hexagonal YHSe (P-6m2)
functional: ML-hybrid DFT (HSE06)
electronic permittivity: 7.5

hexagonal Mg2Y3O8 (P63mc)
functional: ML-DFT (r2SCAN)
electronic permittivity by r2SCAN: 4.4

tetragonal ordered Hf0.75Ti0.25O2 (I-42m)
functional: ML-hybrid DFT (HSE06)
electronic permittivity: 4.7

orthorhombic C5H7BrO2 (P212121)
functional: ML-hybrid DFT (HSE06)
electronic permittivity: 2.6

monoclinic Ca3CuNb2O9 (C2/m)
functional: ML-r2SCAN and HSE06
electronic permittivity: 4.4

orthorhombic BaGe2PN5 (P212121)
functional: ML-r2SCAN and r2SCAN+rVV10
electronic permittivity: 4.7

FrGdCdTe3 (Cmcm)
functional: ML-DFT (r2SCAN)
electronic permittivity by r2SCAN: 6.1

tetragonal Ca3Sc2O6 (I4/mmm)
functional: ML-r2SCANh
electronic permittivity: 3.6

triclinic Cd2ZnGaGe2As5S (P1)
functional: ML-DFT (r2SCAN)
electronic permittivity by r2SCAN: 12

orthorhombic CuInO(PO4) (Pnma)
functional: ML-DFT (r2SCAN)
electronic permittivity: 3.6

hexagonal TiMo2W6Se18 (P-6m2)
functional: ML-hybrid DFT (HSE06)
electronic permittivity: 13

monoclinic CsH2PO4 (P21/c)
functional: ML-hybrid DFT (HSE06)
electronic permittivity: 2.3

rhombohedral AuBP (R3m)
functional: ML-DFT (r2SCAN)
electronic permittivity: 14

triclinic C13H19NO2 (P-1)
functional: ML-DFT (r2SCAN)
electronic permittivity: 2.6

monoclinic KTiNbO5 (C2)
functional: ML-DFT (r2SCAN)
electronic permittivity by r2SCAN: 4.4

hexagonal Zr2N2O (P63/mmc)
functional: ML-hybrid DFT (HSE06)
electronic permittivity: 7.0

CaAl2O4 (P21/m)
functional: ML-DFT (r2SCAN)
electronic permittivity by r2SCAN: 3.0

tetragonal YEr2Nb3O12 (I41/amd)
functional: ML-hybrid DFT (HSE06)
electronic permittivity: 4.2

tetragonal CdTe (I4cm)
functional: ML-r2SCAN and r2SCAN+rVV10
electronic permittivity: 7.2

Ca2Mn2SF6 (Fd-3m)
functional: ML-hybrid DFT (HSE06)
electronic permittivity: 2.7

La5GaTe8 (I-4)
functional: ML-hybrid DFT (HSE06)
electronic permittivity: 11

SrEr2O4 (Pnma)
functional: ML-DFT (r2SCAN)
electronic permittivity by r2SCAN: 3.9

orthorhombic Er2TeS2 (Immm)
functional: ML-HSE06, on the structure from r2SCAN+rVV10
electronic permittivity in HSE06: 6.0

monoclinic Ba2FeWO6 (C2/m)
functional: ML-hybrid DFT (HSE06)
electronic permittivity: 4.7

tetragonal K2CaH4 (I4/mmm)
functional: ML-hybrid DFT (HSE06)
electronic permittivity: 2.7

LiNiPO4 (Pnma)
functional: ML-HSE06, on the structure from r2SCAN+U
electronic permittivity: 3.0

V4Mo2O13 (P1)
functional: ML-r2SCAN and HSE06
electronic permittivity: 5.2

tetragonal Tl2BeSiS4 (I-42m)
functional: ML-DFT (r2SCAN)
electronic permittivity: 6.7

trigonal Sr3TeSe2 (P-3m1)
functional: ML-hybrid DFT (HSE06)
electronic permittivity: 4.9

triclinic ZnGa2GeAs4 (P-1)
functional: ML-DFT (r2SCAN)
electronic permittivity by r2SCAN: 12

Na3La(PO4)2 (C2/m)
functional: ML-DFT (r2SCAN)
electronic permittivity: 2.8

rhombohedral Cs3CeY3Se8 (R-3m)
functional: ML-DFT (r2SCAN)
electronic permittivity by r2SCAN: 5.2